# Machine-learning estimates

ML-r2SCAN meta-GGA run on Al₇Ti (P4/nmm) finished: ρ0λ along the best axis = 10 ×10⁻¹⁶ Ω m²
ML-r2SCAN meta-GGA run on Ga₇In₃Cd₂ (P2/m) finished: ρ0λ along the best axis = 10 ×10⁻¹⁶ Ω m²